| compound | space group | system | functional | remark | (0/-1) charge transition level above the VBM [eV] |
|---|---|---|---|---|---|
| CdCrV3Mg3S10 | P63/mmc, hexagonal | S-on-Cd antisite | ML-r2SCAN+rVV10 with HSE06 band edges | further charges may be stable | 1.16 |